## film of crystalline V on a-HfSiO4
ML-r2SCAN results
remark: a learned potential made the glass; this method failed a lab check
effective gate work function φ_m,eff: 4.06 eV